Estimates, from a fitted model

For each compound: ML-estimated θ_D [kelvins]; ML-estimated energy of formation [eV/atom]
CaY<sub>3</sub>Mn<sub>3</sub>Ni<sub>12</sub>Ir<sub>2</sub> 336 -0.34
Rb<sub>3</sub>P 142 -0.34
Ce<sub>6</sub>FeP<sub>2</sub> (P-62m) 196 -0.76
Y<sub>3</sub>Cd<sub>2</sub> 231 -0.33
V<sub>1.44</sub>Ru<sub>0.56</sub> 502 -0.32
Ga<sub>8</sub>Co<sub>17</sub>Cr<sub>17</sub>Cu<sub>8</sub>Fe<sub>17</sub>Li<sub>33</sub> (Fm-3m) 357 -0.03
Y3Fe 231 -0.06
Zr<sub>2</sub>Ni<sub>0.39</sub>Fe<sub>0.61</sub> 238 -0.26
TiNiGe<sub>2</sub> 410 -0.52
Ti0.9GePtW0.1 322 -0.81
Sr<sub>2</sub>CuTe<sub>0.14</sub>W<sub>0.86</sub>O<sub>6</sub> 365 -2.48
LuNbVFeO8 405 -2.71
Na<sub>3</sub>YPd<sub>2</sub> (P-3m1) 195 -0.33
MoV<sub>3</sub> 357 -0.08
V0.08Ta0.92 253 -0.01
TiCrTaC<sub>3</sub> 717 -0.63
BaBe<sub>2</sub> 271 0.16
CrTe<sub>3</sub>Se 186 -0.26
HfSbRh 297 -1.03
LaSbIr<sub>4</sub> 230 -0.49
Fe3NdRh3Si7 497 -0.65
AlPd<sub>2</sub>Y 254 -0.91
Ti<sub>1.33</sub>Ni<sub>2</sub>Sn<sub>1.67</sub> 349 -0.47
TiPtC 399 -0.63
Nb0.94Ta0.06FeSb 375 -0.34
FeGe<sub>0.077</sub>Se<sub>0.886</sub> 229 -0.35
Al<sub>2</sub>YAu 337 -0.70
LaGa2CPt2 274 -0.75
MnAlAg2 252 -0.09
DyOs2 266 -0.28
Ce<sub>2</sub>Re<sub>3</sub>La<sub>5</sub> 133 -0.07
SiSnAu 235 -0.07